# Values estimated by a neural network for known or invented materials (not first-principles results)

When BeCdSi2P4 in I-4 is calculated with ML-DFT-r2SCAN, the static dielectric constant is 11.
We ran ML-DFT-r2SCAN on tetragonal Hg<sub>5</sub>Be<sub>15</sub>Se<sub>4</sub>S<sub>16</sub> in I-4m2 and found that its static dielectric constant is 10.
When Nb2C3S8 in Pm-3m is calculated with ML-DFT-r2SCAN, the static dielectric constant is 8.
When hexagonal AgBaAs in P6<sub>3</sub>/mmc is calculated with ML-r2SCAN and r2SCAN+rVV10, the static dielectric constant is 22.
When trigonal Mg(OH)Br (magnesium hydroxybromide) in P3m1 is calculated with ML-DFT-HSE06, the static dielectric constant is 7.
We ran ML-DFT-r2SCAN on orthorhombic ZnAg<sub>2</sub>GeSe<sub>4</sub> in Pmn2<sub>1</sub> and found that its static dielectric constant is 11.
We ran ML-DFT-r2SCAN on orthorhombic Pd<sub>3</sub>ZnO<sub>6</sub> in Cmmm and found that its static dielectric constant is 19.
We ran ML-r2SCAN and HSE06 on K2ZrCl3F3 in P-3 and found that its static dielectric constant is 7.
When rhombohedral CaCs<sub>2</sub>Ge<sub>2</sub>Te<sub>4</sub> in R-3m is calculated with ML-r2SCAN+rVV10, the static dielectric constant is 40.
When orthorhombic WUKO<sub>6</sub> in Imma is calculated with ML-r2SCAN and r2SCAN+rVV10, the static dielectric constant is 34.
We ran ML-r2SCAN+U and HSE06 on ZnAlF5·2H2O in Imma and found that its static dielectric constant is 6.2.
We ran ML-DFT-r2SCAN on orthorhombic Mo<sub>2</sub>Ti<sub>6</sub>YN<sub>13</sub> in Pnma and found that its static dielectric constant is 71.
When monoclinic TcY<sub>8</sub>Si<sub>7</sub>O<sub>28</sub> in Cm is calculated with ML-DFT-r2SCAN, the static dielectric constant is 10.
When monoclinic InSc<sub>2</sub>CuS<sub>4</sub> in P2/m is calculated with ML-r2SCAN and r2SCAN+rVV10, the static dielectric constant is 35.
When cubic BiK<sub>2</sub>IO<sub>6</sub> in Fm-3m is calculated with ML-r2SCANh, the static dielectric constant is 24.
We ran ML-HSEsol on Cs2CaTe2 in Ibam and found that its static dielectric constant is 7.
When tetragonal PbRb in I4<sub>1</sub>/acd is calculated with ML-DFT-r2SCAN, the static dielectric constant is 15.
When tetragonal In<sub>2</sub>FeTe<sub>4</sub> in I-4 is calculated with ML-DFT-r2SCAN, the static dielectric constant is 12.
We ran ML-r2SCAN+U, with PBEsol+U's ε∞ on rhombohedral Bi<sub>6</sub>Fe<sub>4</sub>Mn<sub>3</sub>O<sub>20</sub> in R3m and found that its static dielectric constant is 45.
We ran ML-r2SCAN+U and HSE06 on monoclinic V<sub>4</sub>ZnMgO<sub>12</sub> in P2<sub>1</sub>/m and found that its static dielectric constant is 12.
We ran ML-HSEsol on triclinic CdTlAl<sub>6</sub>SbTe<sub>10</sub> in P-1 and found that its static dielectric constant is 12.
We ran ML-HSEsol on LiMgGaSe3 in Cc and found that its static dielectric constant is 8.
When monoclinic Ta<sub>6</sub>HgO<sub>16</sub> in Cm is calculated with ML-r2SCANh, the static dielectric constant is 54.
When La2W3O12 in P-421m is calculated with ML-DFT-r2SCAN, the static dielectric constant is 7.